# Approximate values from a learned model

Calculations on monoclinic CuAl(10-1)/rhombohedral PdCoO2(0001) with ML-r2SCAN+rVV10 yield a contact potential of -0.29 eV.
With ML-r2SCAN+rVV10, we obtain for fcc Cu(100)/fcc Cu(100), fit 2 a contact potential of 0.01 eV.
With ML-r2SCAN+rVV10, we obtain for cubic RuAl(110)/ε-Cu15Si4(110) a contact potential of 0.33 eV.
Calculations on monoclinic MoTe2(001)/bct In(110), fit 2 with ML-r2SCAN+rVV10 yield a contact potential of 0.67 eV.